Surrogate-model predictions

We ran ML-r2SCAN on Hf_Zn with a neighbouring V_Zn in charge state -2 in ZnS in F-43m (zinc-blende) and found that its migration enthalpy is 1.74 eV. We ran estimated r2SCAN on the B interstitial [-1] in monoclinic ZrO2 and found that its rate-limiting migration barrier is 1.67 eV. We ran ML-r2SCAN on Sb_i [+1] in Si3N4 (β-phase) and found that its migration enthalpy is 0.08 eV. When Ti migration by the interstitial mechanism in C in Fd-3m (diamond-cubic, charge +1) is calculated with ML-r2SCAN, the migration barrier is 1.93 eV. We ran ML-r2SCAN on Cr(i) with charge +2 in SiC (4H) and found that its migration barrier is 3.1 eV. When Pd_Ge–V_Ge pair, q = 0 in germanium is calculated with ML-estimated r2SCAN, the activation energy for migration is 0.85 eV. We ran ML-HSE06 on Zr interstitial in charge state +4 in WS2 in P63/mmc (bulk 2H) and found that its energy barrier for diffusion (excluding formation) is 1.4 eV. We ran ML-predicted r2SCAN on C(i) in the -2 charge state in garnet Y3Al5O12 and found that its migration enthalpy is 1.53 eV. We ran surrogate r2SCAN on interstitially diffusing Ge carrying total charge +2 in Al2O3 (corundum) and found that its activation energy for migration is 2.44 eV. When the 0 state of Pd(i) in hexagonal La2O3 is calculated with estimated HSE06, the activation energy for migration is 0.6 eV. We ran ML-r2SCAN on vacancy-assisted C on O sites (with V_O) with charge -2 in ZrSiO4 (zircon-type) and found that its migration energy is 3.92 eV. We ran ML-predicted r2SCAN on Fe atom at an interstitial site in charge state +1 in LiTaO3 (rhombohedral) and found that its rate-limiting migration barrier is 1.16 eV. When vacancy-mediated Nb diffusion in Si in Fd-3m (diamond-cubic, on Si's site, paired with a vacancy of Si, charge +1) is calculated with ML-estimated HSE06, the kinetic barrier to long-range diffusion is 1.93 eV. We ran ML-predicted HSE06 on mobile interstitial Y in charge state +1 in orthorhombic Si2N2O and found that its migration enthalpy is 0.98 eV. When interstitially diffusing Ru with charge +1 in YOF (rhombohedral) is calculated with ML-estimated r2SCAN, the migration enthalpy is 2.12 eV. When vacancy-assisted P on O sites (with V_O) carrying total charge +1 in hafnon, HfSiO4 is calculated with surrogate r2SCAN, the diffusion barrier is 2.65 eV. We ran ML-HSE06 on Sn migration by the interstitial mechanism in WSe2 in P63/mmc (bulk 2H, charge +2) and found that its migration barrier is 1.53 eV. When interstitial B atoms in bcc Nb is calculated with ML-r2SCAN, the hopping barrier for long-range diffusion is 1.07 eV. We ran ML-estimated r2SCAN on In_Ir with a neighbouring V_Ir in Ir in Fm-3m (fcc) and found that its energy barrier for diffusion (excluding formation) is 2.65 eV. We ran surrogate HSE06 on diffusing Fe interstitials carrying total charge +1 in ZnTe (zinc-blende) and found that its migration barrier is 0.41 eV. We ran surrogate HSE06 on the interstitial Br atom with charge -1 in litharge-type SnO and found that its energy barrier for diffusion (excluding formation) is 0.51 eV. We ran ML-r2SCAN on vacancy-mediated In diffusion in TiC in Fm-3m (rock-salt, on C's site, paired with a vacancy of C) and found that its hopping barrier for long-range diffusion is 5.25 eV. When migration of interstitial nitrogen in HfZrO4 in Pc (ordered ferroelectric, charge +1) is calculated with ML-HSE06, the long-range migration barrier is 1.4 eV. When He(i) in the 0 charge state in InP (zinc-blende) is calculated with ML-r2SCAN, the energy barrier for diffusion (excluding formation) is 0.8 eV.